Output of a DFT surrogate for known or invented materials (not calculations)

Calculations on amorphous Cr83Ta9Sr8 oxynitride with 60% N with ML-r²SCAN (remark: a learned potential made the glass) yield a static dielectric constant of 20.
Calculations on TiO₂–Ga₂O₃–SnO₂ glass (56.6 mol% TiO₂, 20.5 mol% Ga₂O₃, 22.9 mol% SnO₂) with ML-r²SCAN (remark: a learned potential made the glass) yield a static dielectric constant of 18.
Calculations on SiO₂–Al₂O₃–WO₃ glass (53.4 mol% SiO₂, 24.2 mol% Al₂O₃, 22.4 mol% WO₃) with ML-r²SCAN (remark: a learned potential made the glass) yield a static dielectric constant of 5.7.
Calculations on SiO₂–P₂O₅–Al₂O₃–La₂O₃ glass (78 mol% SiO₂, 8.5 mol% P₂O₅, 6.7 mol% Al₂O₃, 6.7 mol% La₂O₃) with ML-r²SCAN (remark: a learned potential made the glass) yield a static dielectric constant of 5.7.
With ML-r²SCAN, we obtain for amorphous Ag61W18Zn13In8 oxide (remark: a learned potential made the glass) a static dielectric constant of 17.
With ML-r²SCAN, we obtain for amorphous P87Cs13 oxide (remark: a learned potential made the glass) a static dielectric constant of 5.7.
Calculations on Al₂O₃–Ta₂O₅–SiO₂ glass (66.4 mol% Al₂O₃, 20.6 mol% Ta₂O₅, 13.1 mol% SiO₂) with ML-r²SCAN (remark: a learned potential made the glass) yield a static dielectric constant of 10.
With ML-r²SCAN, we obtain for amorphous Si32B28Ti26Ge14 oxide (remark: a learned potential made the glass) a static dielectric constant of 6.3.
With ML-r²SCAN, we obtain for Al₂O₃–HfO₂–Ta₂O₅ glass (55.5 mol% Al₂O₃, 31.9 mol% HfO₂, 12.6 mol% Ta₂O₅) (remark: a learned potential made the glass) a static dielectric constant of 12.
Calculations on amorphous Ge47P25Te28 with ML-r²SCAN (remark: a learned potential made the glass) yield a static dielectric constant of 28.
Calculations on amorphous Si49Sb29Zn14Hf8 oxide with ML-r²SCAN (remark: a learned potential made the glass) yield a static dielectric constant of 8.
Calculations on Nb₂O₅–Al₂O₃ glass (70 mol% Nb₂O₅, 30 mol% Al₂O₃) with ML-r²SCAN (remark: a learned potential made the glass) yield a static dielectric constant of 17.
With ML-r²SCAN, we obtain for ZnO–Ga₂O₃ glass (90.7 mol% ZnO, 9.3 mol% Ga₂O₃) (remark: a learned potential made the glass) a static dielectric constant of 12.
With ML-r²SCAN, we obtain for amorphous Zr39Mo32W29 oxide (remark: a learned potential made the glass) a static dielectric constant of 13.
Calculations on HfO₂–PbO glass (60 mol% HfO₂, 40 mol% PbO) with ML-r²SCAN (remark: a learned potential made the glass) yield a static dielectric constant of 21.
Calculations on amorphous Si44B43Al9Mo4 oxide with ML-r²SCAN (remark: a learned potential made the glass) yield a static dielectric constant of 4.0.
With ML-r²SCAN, we obtain for amorphous Mo51Zn49 oxide (remark: a learned potential made the glass) a static dielectric constant of 13.
Calculations on amorphous Pb48In28Mg24 oxide with ML-r²SCAN (remark: a learned potential made the glass) yield a static dielectric constant of 17.
Calculations on Al₆₂C₁₇N₁₀H₁₁ glass (at.%, 2.488 g/cc) with ML-r²SCAN (remark: a learned potential made the glass) yield a static dielectric constant of 14.
Calculations on SiO₂–GeO₂–SnO₂ glass (59 mol% SiO₂, 22 mol% GeO₂, 19 mol% SnO₂) with ML-r²SCAN (remark: a learned potential made the glass) yield a static dielectric constant of 5.5.
With ML-r²SCAN, we obtain for amorphous Mg oxynitride with 8% N (remark: a learned potential made the glass) a static dielectric constant of 10.
Calculations on amorphous Ga58Cd28Sn14 oxide with ML-r²SCAN (remark: a learned potential made the glass) yield a static dielectric constant of 13.
Calculations on MgO–SiO₂–BaO glass (47 mol% MgO, 44 mol% SiO₂, 9 mol% BaO) with ML-r²SCAN (remark: a learned potential made the glass) yield a static dielectric constant of 8.
With ML-r²SCAN, we obtain for amorphous Fe69Al31 oxynitride with 34% N (remark: a learned potential made the glass) a static dielectric constant of 14.